Estimates, from a fitted model

For each compound: ML-estimated band gap [electron volts]; ML-estimated formation energy [eV/atom]
Zn0.75Mn0.25P, 1.35 -0.40
FeHoLa4O9, 2.59 -3.5
Bi4Ge(SO3)4, 3.19 -1.3
SnH5N2CI0.75Br2.25, 2.21 -0.38
Zn8GeO6, 2.38 -1.4
Li2.97Na0.03N, 2.24 -0.42
LaSb0.7Bi0.3Se2O, 0.82 -1.8
In4Ba5Se7S4, 2.35 -1.6